Estimated by a model fitted to DFT

| Compound | Theory | Work per unit area to separate the interface into two free surfaces [J m-2] |
|---|---|---|
| film of tetragonal TiAl (001) on tetragonal BaNb$_{4}$O$_{6}$ (001) | estimated r2SCAN+rVV10 | 2.8 |
| film of cubic ZrRh$_{3}$ (100) on cubic AuZn (111) | estimated r2SCAN+rVV10 | 3.8 |